Machine-learning estimates, not calculations

LaSF(101) grown on CaZn2As2(10-11) by estimated r²SCAN+rVV10 => ideal work of separation (W_sep) 0.7 J/m^2
LaRh(010) grown on Os(0001) by estimated r²SCAN+rVV10 => ideal work of separation (W_sep) 3.06 J/m^2
NbB(010) grown on TbVO4(110) by estimated r²SCAN+rVV10 (remark: this method failed a lab check: work of separation) => ideal work of separation (W_sep) 2.33 J/m^2
P63/mmc Ta4AlC3(0001) on P63/mmc MnAs(10-11) by estimated r²SCAN+rVV10 => ideal work of separation (W_sep) 3.46 J/m^2
BeAl2O4(100)/Ni(001) interface by estimated r²SCAN+rVV10 (remark: this method failed a lab check: a work of adhesion's change between two substrates) => separation work 1.85 J/m^2
P63/m Nb3S4(10-10) on Fm-3m SrCl2(110) by estimated r²SCAN+rVV10 (remark: this method failed a lab check: work of separation) => ideal work of separation (W_sep) 0.99 J/m^2
Fm-3m Cu(100) on Fm-3m Co2MnAl(100) by estimated r²SCAN+rVV10 => ideal work of separation (W_sep) 3.33 J/m^2
P4/mbm V3B2(201) on Pnma SrHfO3(001) by estimated r²SCAN+rVV10 (remark: this method failed a lab check: work of separation) => ideal work of separation (W_sep) 2.69 J/m^2